Estimates for ideal, clean interfaces

According to estimated r²SCAN+rVV10, the protactinium(110) [I4/mmm]/CuAl(11-2) [C2/m] interface has a work of separation of 3.2 J/m².
At the estimated r²SCAN+rVV10 level, the Zr5Te4(110) [I4/m]/lead bromide (101) [Pnma] interface (remark: this method failed a lab check: work of separation) shows a work of separation of 0.6 J/m².
At the estimated r²SCAN+rVV10 level, CuPd(110) deposited on magnesium gallate (001) (spinel structure) (remark: this method failed a lab check: a work of adhesion's change between two substrates) shows a work of separation of 1 J/m².
According to estimated r²SCAN+rVV10, Pm-3m ZrIr3(111) on P-6m2 WC(10-10) has a work of separation of 4.9 J/m².
At the estimated r²SCAN+rVV10 level, silver(001) deposited on Zr-terminated zirconium tin carbide (0001) (211 MAX structure) (remark: this method has passed no lab check, and failed one on pairs that react) shows a work of separation of 3.1 J/m².
According to estimated r²SCAN+rVV10, P-3m1 Sc2C(0001) on C2/c LiTa3O8(110) (remark: this method failed a lab check: work of separation) has a work of separation of 2.3 J/m².
At the estimated r²SCAN+rVV10 level, the ThRh3(100) [Pm-3m]/thallium bromide (110) [Pm-3m] interface (remark: this method failed a lab check: work of separation) shows a work of separation of 1.7 J/m².
According to estimated r²SCAN+rVV10, the chromium monoboride (010) [Cmcm]/Sr3As4(010) [Fdd2] interface (remark: this method failed a lab check: work of separation) has a work of separation of 2.6 J/m².
According to estimated r²SCAN+rVV10, hafnium(0001) deposited on Si-terminated titanium silicon carbide (0001) (312 MAX structure) (remark: this method has passed no lab check, and failed one on pairs that react) has a work of separation of 4.4 J/m².
At the estimated r²SCAN+rVV10 level, the BaAg2(112) [Imma]/zirconium disulfide (0001) [P-3m1] interface (remark: this method failed a lab check: work of separation) shows a work of separation of 1.2 J/m².
At the estimated r²SCAN+rVV10 level, P63/mmc Nb2AlC(10-10) on P63/mmc NbSe2(0001) shows a work of separation of 1.4 J/m².
According to estimated r²SCAN+rVV10, the VNi3(001) [I4/mmm]/Ba2OTe(001) [P4/nmm] interface (remark: this method failed a lab check: work of separation) has a work of separation of 1.1 J/m².